crystal & symmetry & theory & σ$_{abs}$/V for a small spherical nanoparticle in water at λ = 700–1350 nm [μm²/μm³] \\
\hline
SrRh$_2$Bi$_2$ & P2$_1$/m, #11 & ML-r²SCAN+rVV10 & 6.42 \\
Ti$_6$RhPt & R$\bar{3}$, #148 & ML-DFT (r2SCAN) & 3.37 \\
MgZn18In7 & Cmmm & ML-DFT (r2SCAN) & 1.34 \\
CuAlZrTe$_3$ & P2$_1$/m, #11 & ML-r²SCAN+rVV10 & 2.66 \\
Pd$_3$Cu$_2$Ga & Cmmm, #65 & ML-DFT (r2SCAN) & 4.93 \\
CaV$_2$Pd$_3$ & P4/mmm, #123 & ML-DFT (r2SCAN) & 4.73 \\
Sr$_3$In$_2$Pd$_2$ & Immm, #71 & ML-DFT (r2SCAN) & 6.69 \\
Ru5AlSi4 & P4/mmm & ML-DFT (r2SCAN) & 12.1 \\
Sc$_{17}$In$_4$Ru$_3$Rh$_4$ & P2$_1$/c, #14 & ML-DFT (r2SCAN) & 5.20 \\
KAu$_2$Cd$_4$ & F4$_1$32, #210 & ML-DFT (r2SCAN) & 4.11 \\
Zr$_2$RuGa$_3$ & R$\bar{3}$m, #166 & ML-DFT (r2SCAN) & 5.20 \\
BaZn$_3$Au$_9$ & P6/mmm, #191 & ML-DFT (r2SCAN) & 3.42 \\